A fitted model's guesses for materials that may not exist (not simulated directly).

When La2Ni3W3O14 in Pmna is calculated with ML-hybrid DFT (HSE06), the electronic part of the relative permittivity (εel) is 5.00. When Pd₆Sc₂Te in P6/mmm is calculated with ML-DFT (r2SCAN), the predicted bandgap energy is 0.00 eV.